Does anyone have the ML-estimated atomic volume of Ta3Tl2Cl9 handy?
It's 26.2 Å³.